Machine-learning estimates, not calculations

Fe3O4(100) [Fd-3m]/CsCl(100) [Pm-3m] stack
functional: ML-estimated r²SCAN+rVV10
remark: this method failed a lab check: work of separation
work of separation per unit area: 0.67 J m-2

P-3m1 Ni2In3(0001) on P-3m1 MgCl2(0001)
functional: ML-estimated r²SCAN+rVV10
remark: this method failed a lab check: work of separation
work of separation per unit area: 0.22 J m-2